Crystal & Method & Remark & Result \\
\hline
NaNbO3/KTaO3 on KNbO3(001) & an ML model of a dielectric-dependent hybrid with spin–orbit coupling & this method failed a lab check & band offset CBM(KTaO₃) − CBM(NaNbO₃) 0.41 eV \\
interface of β-Al₀.₂₅In₀.₅Ga₁.₂₅O₃ with β-Al₁.₅Ga₀.₅O₃ on β-Ga₂O₃(2̄01) & an ML model of a dielectric-dependent hybrid with spin–orbit coupling & this method failed a lab check & band offset CBM(β-Al₁.₅Ga₀.₅O₃) − CBM(β-Al₀.₂₅In₀.₅Ga₁.₂₅O₃) 1.25 eV \\
interface of β-Al₁.₅In₀.₅O₃ with β-Al₀.₅In₀.₂₅Ga₁.₂₅O₃ on β-Ga₂O₃(001) & an ML model of a dielectric-dependent hybrid with spin–orbit coupling & this method failed a lab check & band offset CBM(β-Al₀.₅In₀.₂₅Ga₁.₂₅O₃) − CBM(β-Al₁.₅In₀.₅O₃) -0.59 eV \\
interface of β-AlGaO₃ with β-Al₁.₅In₀.₂₅Ga₀.₂₅O₃ on β-AlIn₀.₂₅Ga₀.₇₅O₃(010) & an ML model of a dielectric-dependent hybrid with spin–orbit coupling & this method failed a lab check & band offset CBM(β-Al₁.₅In₀.₂₅Ga₀.₂₅O₃) − CBM(β-AlGaO₃) -0.15 eV \\
interface of lanthanum scandate with CaZr₀.₇₅Ti₀.₂₅O₃ on La₀.₅Bi₀.₅In₀.₅Y₀.₅O₃(001) & an ML model of a dielectric-dependent hybrid with spin–orbit coupling & this method failed a lab check & band offset CBM(CaZr₀.₇₅Ti₀.₂₅O₃) − CBM(LaScO₃) -1.68 eV \\
interface of β-In₀.₅Ga₁.₅O₃ with β-Al₀.₂₅Ga₁.₇₅O₃ on β-In₀.₂₅Ga₁.₇₅O₃(001) & an ML model of a dielectric-dependent hybrid with spin–orbit coupling & this method failed a lab check & band offset CBM(β-Al₀.₂₅Ga₁.₇₅O₃) − CBM(β-In₀.₅Ga₁.₅O₃) 0.40 eV \\
interface of β-Al₀.₅In₀.₂₅Ga₁.₂₅O₃ with β-Al₀.₇₅Ga₁.₂₅O₃ on β-Al₀.₅Ga₁.₅O₃(010) & an ML model of a dielectric-dependent hybrid with spin–orbit coupling & this method failed a lab check & band offset CBM(β-Al₀.₇₅Ga₁.₂₅O₃) − CBM(β-Al₀.₅In₀.₂₅Ga₁.₂₅O₃) 0.60 eV \\
interface of sodium tantalate with Sr₀.₅Pb₀.₅TiO₃ on LaScO₃(001) & an ML model of a dielectric-dependent hybrid with spin–orbit coupling & this method failed a lab check & band offset CBM(Sr₀.₅Pb₀.₅TiO₃) − CBM(NaTaO₃) -0.38 eV \\